Compound & Functional & Remark & Modulus of elasticity [GPa] \\
\hline
melt-quenched amorphous Ti0.45Ta0.28Nb0.27O2.275 & ML-r2SCAN+rVV10 & a learned potential made the glass & 95 \\